## Fr$_{3}$NaGe$_{2}$Cl$_{8}$ (P$\bar{3}$m1)
ML-r2SCAN+U+rVV10 shifted to the HSE06 gap results
index of refraction n for 589 nm light: 1.85